Estimates, from a fitted model

Columns: ML-estimated mean atomic volume [Å³]; ML-estimated bulk modulus K [gigapascals]; ML-estimated hardness [GPa]
LaITe: 37.4 31.5 1.3
Gd2ZrCo14 intermetallic: 13.86 141 4.5
CsCdAsS0.15Se2.85 [P21/c]: 31.5 17.8 1.0
CaGa3Ag intermetallic: 19.87 65 3.7
Nd8Nb2O17: 14.59 129 7.4
CeNi3.88Co0.12Sn2 intermetallic: 16.59 117 5.0
Ga5H15N8: 10.46 24.9 3.0
NHGe2: 15.27 36.9 4.7
NaCa4Ga3N6: 13.89 106 9
Mn9Al2Ge0.8Si7.2H8O32: 10.45 112 5.6
HgAl2Te4: 31.3 33.0 1.7
H9MoS4N3: 12.96 13.0 0.9
Nd0.15Ce0.85SnPd intermetallic: 23.4 84 4.2
barium lithium gallium fluoride (BaLiGaF6): 13.33 53 2.3
Ga2O2F7: 12.21 32.3 3.8
InRbTe2O6: 16.89 38.1 3.0
silver magnesium iodide (Ag2MgI4): 35.6 14.8 0.67
BaBPt3: 17.20 136 5.1
Ti8IH4ClOF2 [P-1]: 13.12 84 5.3
cesium niobium phosphide (Cs7NbP4): 39.5 16.3 1.3
Cs3CO3F: 22.4 26.2 1.3
SiRe2: 13.64 294 13
Li2SiSe4: 22.8 24.4 1.8
CsO2H5: 13.06 11.6 1.1
Mn2PS4F: 19.79 49.7 2.7
Eu5P12Ir19: 15.90 200 9
GaSe4Cl4: 29.6 10.5 0.77
lutetium iridium oxide (Lu2Ir4O11): 11.73 205 10
Mn7B14Sb20: 18.21 79 5.9
Mg5Tl2MoAs4O19: 13.80 63 4.3
rubidium magnesium antimonide (Rb2Mg5Sb4): 31.5 26.5 2.1
Y3KSiS7: 21.6 60 4.4